Surrogate-model predictions

interface between Rh(111) and YB2(10−11) (aluminium diboride type) / ML-r2SCAN+rVV10 (remark: this method has passed no lab check, and failed one on pairs that react) / W_sep 4.3 J m-2
rock-salt PaN(100) grown on trigonal Ti3O(10-10) / ML-r2SCAN+rVV10 / W_sep 3.8 J m-2
trigonal Ta2C(01-11) grown on orthorhombic InS(101) / ML-r2SCAN+rVV10 (remark: this method failed a lab check: work of separation) / W_sep 2.3 J m-2
hexagonal Ti(0001) grown on rhombohedral RbHoS2(0001) / ML-r2SCAN+rVV10 (remark: this method failed a lab check: work of separation) / W_sep 0.4 J m-2
hexagonal MoS2(0001) grown on orthorhombic PtF4(100) / ML-r2SCAN+rVV10 / W_sep 0.5 J m-2
cubic MgAu(110) grown on orthorhombic In4Te3(010) / ML-r2SCAN+rVV10 (remark: this method failed a lab check: work of separation) / W_sep 0.4 J m-2
interface between Ti(0001) and TaN(001) (rock salt structure) / ML-r2SCAN+rVV10 (remark: this method has passed no lab check, and failed one on pairs that react) / W_sep 3.7 J m-2
bcc Ta(110) grown on monoclinic TaSb2(10-1) / ML-r2SCAN+rVV10 / W_sep 2.5 J m-2
c-BN(111)A grown on trigonal SrGeTeO6(0001) / ML-r2SCAN+rVV10 / W_sep 1.2 J m-2
Rh(001) on RuSi(110) (caesium chloride structure) / ML-r2SCAN+rVV10 (remark: this method has passed no lab check, and failed one on pairs that react) / W_sep 4.5 J m-2
hexagonal Pm(0001) grown on cubic HoTl(100) / ML-r2SCAN+rVV10 / W_sep 2.3 J m-2
hexagonal LaGa2(10-11) grown on cubic BaSnO3(110) / ML-r2SCAN+rVV10 (remark: this method failed a lab check: work of separation) / W_sep 2.2 J m-2